Machine-learning estimates, not calculations

## monoclinic HfO2 in P21/c, Mn at an interstitial site and Si at a site normally held by Hf side by side
ML-estimated HSE06 results
binding energy (positive if they attract) (between neutral defects): 1.29 eV